# A fitted model's guesses for known or invented materials (not simulated directly)

When Li2V3Se4 (P-3m1) is calculated with ML-r2SCAN+rVV10, the shear modulus is 43.8 GPa.

We ran ML-r²SCAN on Al7IrW12O48 (P1) and found that its predicted band gap is 2.28 eV.